Throughout this document, values are a machine-learned model's estimates of what the named functional would produce, not calculations or measurements. Some random noise has been added.

Using ML-predicted HSE06, we find that the pair stabilization energy (energy saved by combining two neutral defects into a neutral complex) for the first-neighbour pair formed by a single N interstitial and Mg substituting for Si in silicon is 1.5 eV.
In this work, the binding energy (cost of moving the two defects far apart, all species neutral) for a single S atom replacing Si immediately neighbouring one S atom in place of a host Ge atom in SiGe at the ML-predicted HSE06 level is about 2.2 eV.
The short answer is that the ML-predicted HSE06 binding energy (energy released when two neutral defects form a neutral pair) for the Y_Si substitutional defect with substitutional In on the Si site as its nearest neighbour in silicon is about 0.81 eV.
Next is an extra Ag atom between lattice sites bound to the dopant-decorated vacancy Zn2V in Ge, where ML-predicted HSE06 puts the incremental binding energy (separate cluster and interstitial minus the combined complex, all neutral) at 3.3 eV.
When F substituting for Ge and one Mg atom in place of a host Ge atom in adjacent positions in the Ge lattice (remark: all defects neutral) is treated with ML-predicted HSE06, the defect-pair binding energy is 3.1 eV.
Going by ML-predicted HSE06, the defect-pair binding energy (all species neutral, positive for attraction) for a single S interstitial immediately neighbouring Ca substituting for Ge in germanium should be 1.7 eV.
Here the pairwise binding energy for the first-neighbour pair formed by substitutional Li on the Ge site and a single vanadium atom replacing Ge in SiGe, ordered as zinc blende (the real alloy is random) (remark: all defects neutral) is given by ML-predicted HSE06 as 1.1 eV.
Based on ML-predicted HSE06, the neutral-pair binding energy for the nearest-neighbour configuration of Ca on the Si sublattice and a single Cu interstitial in SiGe, ordered as zinc blende (the real alloy is random) is estimated at 2.1 eV.
